Machine-learning estimates for known or invented materials (not simulated directly).

Within ML-r2SCAN+D4, rhombohedral GeSb₂Te₄ in #160 is found to have a r2SCAN-BTE orientationally averaged lattice thermal conductivity at 300 K in the isotopically pure limit of 1.41 W/m-K.

Within an ML model of a learned potential, glassy silicon-arsenic-tellurium-selenium (10 at.% Si, 12 at.% As, 47 at.% Te and 31 at.% Se) is found to have a dens. of 4.69 g/cm^3.

Within ML-r2SCAN+rVV10, the W(100)/ML α-In₂Se₃ (octahedral In down) junction is found to have an unrelaxed work of adhesion of 5.52 J/m^2.

trigonal SrSb₂O₆ in #162 was studied in ML-r²SCAN, where its hole effective mass m_p* equals 5.6 m_0.

Within ML-r²SCAN, the (103) tetragonal NbNa₂PN₄ surface in #82 is found to have a surface energy γ of 1.60 J/m^2.

Within ML-r2SCAN+rVV10 with HSE06 band edges, NiAl(110) on Si2N2O(110) (sinoite structure) is found to have an electron Schottky barrier of 4.05 eV.

Within ML-HSE06, the (130) orthorhombic HfGeF₈ surface in #66 (from the bulk band edges) is found to have an E_vac − E_VBM of 12.06 eV.

Within ML-r²SCAN, amorphous Si79Ti12Al9 oxynitride with 9% N (remark: a learned potential made the glass) is found to have a predicted electronic gap counting tail states of 2.61 eV.

tetragonal Pt₉Pd₁₈Cu₄Ga₂Zr₃ in #123 was studied in ML-r²SCAN, where its bare plasma frequency ω_pl equals 3.54 eV.

Within ML-r2SCAN+rVV10, InSe3 in C2 is found to have an electron band mass of 0.45 m_0.

Within ML-r2SCAN+rVV10 with HSE06 band edges, P63/mmc Dy(10-10) on P6322 SrTa4O11(10-12) (remark: this method failed a lab check; 4f levels left out) is found to have an electron Schottky barrier of 0.53 eV.

Within ML-r2SCAN+rVV10 with HSE06 band edges, the cubic Na₂Se(110)/InSe(0001) [P6̄m2] interface is found to have an E_v(Na₂Se) - E_v(InSe) of 0.23 eV.

Within ML-HSE06, the (112̄0) rhombohedral ordered Hg₀.₅Zn₀.₅Se₀.₅S₀.₅ surface in #160 (from the bulk band edges) is found to have an E_vac − E_VBM of 5.86 eV.

Within ML-r2SCAN+rVV10, trigonal Cu₂SrGeS₄ in #154 is found to have a predicted E_gap of 1.53 eV.

Within ML-r²SCAN, the (021) surface of Hf2NbGa in Cmcm is found to have a workfunction of 3.84 eV.

tetragonal CaZn₃Se₄ in #130 was studied in ML-HSE06, where its predicted E_gap equals 2.44 eV.